About these data: all values are estimated by a machine-learned model of the named method and are neither calculated nor measured. Some random noise has been added.

The ML-estimated DFT (r2SCAN) value of the segregation energy per atom (most stable interface position minus a position inside the semiconductor) for the Pd_i defect at the plane of contact between pentatantalum trisilicide (relaxed from COD 1528331) and germanium(100) (remark: an idealized interface) is about -1.50 eV.
Going by ML-estimated r2SCAN+rVV10, the relaxed separation work for the ruthenium(0001)-on-rutile-type osmium dioxide (110) interface carrying an amount of F equivalent to 0.20 ML (remark: this method has passed no lab check, and failed one on pairs that react) should be 1.44 J/m2.
For the Sn(Ga)-Bi(Ga) associate in wurtzite gallium nitride (#186), ML-estimated hybrid DFT (HSE06) gives the association energy (neutral pair from neutral constituents, positive if bound) as 0.69 eV.
ML-estimated DFT (r2SCAN) relaxed film-substrate work of separation for copper(001) on aluminium diboride-type scandium diboride (10-11) with Mg at 4.8 atoms per nm² trapped beneath the film (remark: not checked against measurements): 2.7 J/m2.
The entry for an interface between osmium (hcp) and SiGe(100) containing interstitial Co (remark: an idealized interface) records the ML-estimated DFT (r2SCAN) interfacial segregation energy as -2.84 eV.
When Au on Cu's site next to Te on O's site in Cu2O (Pn-3m) is treated with ML-estimated hybrid DFT (HSE06), the binding energy (isolated defects minus complex) for neutral pair from neutral constituents is 0.6 eV.
If ML-estimated DFT (r2SCAN) is used for a single vanadium interstitial at the interface between NbRh3 and silicon(100) (remark: an idealized interface), the resulting dopant segregation energy (best interface site relative to the semiconductor interior, negative if the interface is preferred) is -2.3 eV.
If you need the segregation energy (dopant energy at the best interface site minus that inside the semiconductor) for Be occupying one Si site at the boundary between silicon(110) and a film of ScGa3 (remark: an idealized interface), ML-estimated DFT (r2SCAN) gives about -2.40 eV.
For Al on a host lattice site at the interface of bismuth (arsenic type) on germanium(111) (remark: an idealized interface), we find the ML-estimated DFT (r2SCAN) best-site segregation energy (interface minus semiconductor interior) to be -0.3 eV.
The ML-estimated hybrid DFT (HSE06) prediction for the E_bind for neutral defects (> 0 is attractive) of a nearest-neighbor Ni_Si–Pd_i pair in zinc blende SiGe (ordered mixed crystal) is 1.3 eV.
In the ML-estimated r2SCAN+rVV10 description of matlockite-type bismuth oxychloride (001) coated with platinum(001), with P impurities at 1.2e15 cm⁻² at the boundary (remark: this method failed a lab check: a work of adhesion's change between two substrates), the work of separation (relaxed separated slabs minus the joined interface, per unit area, with the impurity on its preferred side) is 0.4 J/m2.
Q: What is the ML-estimated hybrid DFT (HSE06) binding energy (neutral pair from neutral constituents, energy cost of separating the pair) for Na on Al's site next to interstitial F in theta-Al2O3 (C2/m)? A: 2.35 eV.
According to ML-estimated r2SCAN+rVV10, the relaxed work of separation (cost per unit area of detaching the film, with the impurity on the more favourable face) for Al3Sc(111) on silica(001) (α-cristobalite type) with 9.7 atoms/nm² of N where the two meet (remark: this method failed a lab check: a work of adhesion's change between two substrates) equals 2.6 J/m2.
Density functional theory with ML-estimated DFT (r2SCAN) puts the interfacial segregation energy (energy at the preferred interface site, taking the semiconductor interior as zero) for the As_Si substitutional defect at the TaRh3/silicon(100) interface (remark: an idealized interface) at about -1.1 eV.
Within ML-estimated hybrid DFT (HSE06), the binding energy (positive if they attract) (between neutral defects) for the (In_Si–Pd_Si) defect complex in diamond cubic Si comes to 0.9 eV.
